Rough figures, taken from calculations and perturbed at random.

Based on approximate DFT-HSE06, the bulk-to-interface segregation energy ΔE_seg (Si0.75Ge0.25 bulk reference) for the Si0.75Ge0.25/Si(110) heterojunction with F incorporated interstitially at the interface (1.19×10¹⁴ per cm²) (remark: the alloy is an ordered stand-in) is estimated at -0.02 eV.
Evaluating the solute segregation energy ΔE_seg referenced to a bulk-like site in Si for Si0.5Ge0.5 on (001) Si with N substitution for either Ge or Si at the interface (1.69×10¹⁴ per cm²) (remark: another sort of site lies lower; the alloy is an ordered stand-in) with approximate DFT-HSE06 gives -0.15 eV.
With the approximate DFT-HSE06 functional, the solute segregation energy ΔE_seg referenced to a bulk-like site in Ge for substitutional Bi on the Ge site at the GaAs/Ge(001) interface (1.55×10¹⁴ per cm²) works out to 0.0 eV.
The approximate DFT-r2SCAN bulk-to-interface segregation energy ΔE_seg (Si0.5Ge0.5 bulk reference) for Si0.5Ge0.5 on (110) Si with Be substitution for either Ge or Si at the interface (0.6×10¹⁴ per cm²) (remark: the alloy is an ordered stand-in) is about 0.08 eV.
The bulk-to-interface segregation energy ΔE_seg (Si0.75Ge0.25 bulk reference) that approximate DFT-r2SCAN assigns to Si0.75Ge0.25 on (001) Si with B substitution for either Ge or Si at the interface (0.84×10¹⁴ per cm²) (remark: the alloy is an ordered stand-in) is about 0.0 eV.
Estimated solute segregation energy ΔE_seg referenced to a bulk-like site in Ge for the Si0.5Ge0.5/Ge(001) heterojunction with Br incorporated interstitially at the interface (1.55×10¹⁴ per cm²) (remark: the alloy is an ordered stand-in) (approximate DFT-r2SCAN): -0.14 eV.
Checked the approximate DFT-r2SCAN bulk-to-interface segregation energy ΔE_seg (In0.5Al0.5As bulk reference) for the Se-for-As or Se-for-P substitution at the heterointerface of In0.5Al0.5As on (001)-oriented InP (1.43×10¹⁴ per cm²) and got -0.18 eV.
Question: For Si0.75Ge0.25 on (001) Si with Pb substitution for either Ge or Si at the interface (1.69×10¹⁴ per cm²) (remark: the alloy is an ordered stand-in), what is the bulk-to-interface segregation energy ΔE_seg (Si0.75Ge0.25 bulk reference) in approximate DFT-HSE06? Answer: about 0.0 eV.
Property: bulk-to-interface segregation energy ΔE_seg (Al0.25Ga0.75As bulk reference); system: Se in place of As at the interface of Al0.25Ga0.75As on GaAs(001) (1.56×10¹⁴ per cm²); approximate DFT-r2SCAN value: about -0.04 eV.
Modelling F_i at the Al0.25Ga0.75N/GaN(0001) heterointerface (0.95×10¹⁴ per cm²) with approximate DFT-r2SCAN, one finds that the bulk-to-interface segregation energy ΔE_seg (GaN bulk reference) is -0.2 eV.
Entry for F_i at the Al0.25Ga0.75N/GaN(0001) heterointerface (0.95×10¹⁴ per cm²): approximate DFT-r2SCAN bulk-to-interface segregation energy ΔE_seg (GaN bulk reference) = -0.1 eV.
Approximate DFT-r2SCAN | B in place of Ge or Si at the interface of Si0.75Ge0.25 on Si(001) (0.84×10¹⁴ per cm²) (remark: the alloy is an ordered stand-in) | bulk-to-interface segregation energy ΔE_seg (Si0.75Ge0.25 bulk reference) | about 0.06 eV
Within the approximate DFT-HSE06 approximation, the solute segregation energy ΔE_seg referenced to a bulk-like site in Si for the Si0.5Ge0.5/Si(001) heterojunction with Na incorporated interstitially at the interface (1.69×10¹⁴ per cm²) (remark: the alloy is an ordered stand-in) takes the value -0.18 eV.
In the approximate DFT-r2SCAN description of Sb in place of Ge or Si at the interface of Si0.5Ge0.5 on Si(110) (1.19×10¹⁴ per cm²) (remark: the alloy is an ordered stand-in), the bulk-to-interface segregation energy ΔE_seg (Si0.5Ge0.5 bulk reference) is about 0.0 eV.
Within approximate DFT-HSE06, the bulk-to-interface segregation energy ΔE_seg (In0.5Ga0.5As bulk reference) for Sb substituting for As at the In0.5Al0.5As/In0.5Ga0.5As(001) heterointerface (1.44×10¹⁴ per cm²) comes to about 0.0 eV.
